README: all listed values are machine-learned estimates of what the stated method would give and should not be cited as calculations or measurements. Some random noise has been added.

Our ML-estimated r2SCAN estimate of the energy of segregation (dopant at the optimal interface site minus dopant in the semiconductor) for Bi at a site normally held by Si at the junction of ZrB12 and Si(110) (remark: an idealized interface) is about 0.0 eV.
The ML-estimated r2SCAN work of separation (relaxed separated slabs minus the joined interface, per unit area, with the impurity on its preferred side) for Re(0001) on YVO4(100) (zircon structure) with Zr at an areal density of 7.9 nm^-2 between them (remark: not checked against measurements) is about 2.3 J/m2.
The short answer is that the ML-estimated HSE06 neutral complex binding energy for Fe occupying one Mg site and interstitial N side by side in rock-salt MgO is 4.8 eV.
Our ML-estimated HSE06 estimate of the pair dissociation energy (energy needed to split the neutral pair into isolated neutral defects) for polar orthorhombic HfO2 containing an extra Au atom between lattice sites and one N atom in place of a host O atom as nearest neighbours is 1.4 eV.
